These calculated values have been blurred a little, so none is exact

formula; system; functional; remark; (+/0) charge transition level below the CBM [eV]
4H-CSi; (S_C + V_Si) complex; approximate HSE06 hybrid DFT; S_C–v_Si can rearrange into a lower defect; 1.7